formula & space group & system & method & remark & result \\
\hline
Zr & P63/mmc & dilute Ba solute & ML-DFT (r2SCAN) & - & enthalpy of dissolution of the solute from its elemental form 2.42 eV \\
amorphous Ge25As26Ga15Se19Te15 & - & - & ML-r²SCAN+D3 & a learned potential made the glass & formation energy per atom (ΔE$_{f}$) -0.11 eV atom⁻¹ \\